A fitted model's guesses for materials that may not exist.

compound & symmetry & case & functional & remark & result \\
\hline
NbAu$_{2}$(10-10) (P6/mmm)/As$_{2}$Te$_{3}$(201) (C2/m) stack, fit 2 & - & - & ML-r2SCAN+rVV10 & this method failed a lab check & W$_{sep}$ 2.69 J m-2 \\
amorphous (SrO)$_{0.71}$(Ta$_{2}$O$_{5}$)$_{0.161}$(Al$_{2}$O$_{3}$)$_{0.129}$ & - & - & ML-HSE06 & a learned potential made the glass & estimated E$_{g}$ including tail states 4.93 eV \\
LaAg3P2S8 & C2/c & - & ML-r2SCAN+D4 & - & estimated band gap 2.36 eV \\
NiPt6Ga2 & C2/m & - & ML-r²SCAN & - & ω$_{p}$ 3.81 eV \\
Ti8NiAg3 & P4/mmm & - & ML-r²SCAN & - & ω$_{p}$ 3.23 eV \\
amorphous (La$_{2}$O$_{3}$)$_{0.25}$(HfO$_{2}$)$_{0.487}$(ZrO$_{2}$)$_{0.262}$ & - & - & ML-r2SCAN+rVV10 & a learned potential made the glass & elastic modulus 111 GPa \\
6H-SiC(000-1) contacted by LaOs$_{2}$ & - & - & ML-r²SCAN & - & interfacial energy γ 0.96 J m-2 \\
Y$_{2}$HfSc$_{3}$Ni$_{10}$ & Pmmm & - & ML-r²SCAN & - & ΔE$_{f}$ -0.41 eV atom⁻¹ \\
Ta9TiMnAlRe4 & R-3m & - & ML-r²SCAN & - & G-modulus 104 GPa \\
amorphous (SiO$_{2}$)$_{0.74}$(Al$_{2}$O$_{3}$)$_{0.105}$(ZrO$_{2}$)$_{0.155}$ & - & - & ML-r²SCAN & a learned potential made the glass & dielectric constant κ (static) 5.60 \\
amorphous La0.8Ba0.2O0.85N0.37 on Si & - & - & ML-r2SCAN with hybrid band edges & a learned potential made the glass; this method failed a lab check & electron barrier height 0.53 eV \\
Ca$_{3}$HfSi$_{2}$O$_{9}$ & P2$_{1}$/c & nitrogen dopant on an oxygen site & ML-r2SCAN with HSE06 band edges & further charges may be stable & (-/0) CTL above the VBM 2.27 eV \\
NaTa$_{3}$TiNb$_{4}$Hg$_{8}$ & P2$_{1}$ & (101) surface plane & ML-r²SCAN & - & WF 3.96 eV \\
single-layer ZrSe$_{2}$ on a Td-WTe$_{2}$ electrode & - & - & ML-r2SCAN+rVV10 & - & rigid work of separation 0.27 J m-2 \\
HfGaIn$_{3}$ & Cmmm & - & ML-r²SCAN & - & G-modulus 36.9 GPa \\
MoSiN$_{3}$H & R3m & - & ML-r2SCAN+rVV10 & - & effective mass of a hole (m*$_{h}$) 0.92 m0 \\
CsCdSbSe3 & P21/c & - & ML-r2SCAN+rVV10 & - & electron band mass 0.79 m0 \\
P4/mmm TaRu(110) on F-43m AlSb(100) & - & - & ML-r2SCAN+rVV10 & this method failed a lab check & W$_{sep}$ 2.80 J m-2 \\
Zr$_{2}$SnO$_{6}$ & P-1 & - & ML-r2SCAN+rVV10 & - & electron band mass 0.80 m0 \\
Al2Pd7Au3 & P-3 & neutral Pd vacancy, Pd-rich & ML-r²SCAN & - & defect formation energy 0.99 eV \\
TbFe2B2 & C2/c & (101) surface & ML-r²SCAN & - & specific surface energy 2.03 J m-2 \\
SrZnO$_{2}$ & Pnma & (100) surface plane & ML-r²SCAN & - & specific surface energy 1.10 J m-2 \\
Ca$_{2}$CdTeO$_{6}$ & R-3 & - & ML-r²SCAN & - & static relative permittivity 14.5 \\
Ni & Fm-3m & dilute Mg solute & ML-r²SCAN & - & impurity solution energy relative to its pure element -0.01 eV \\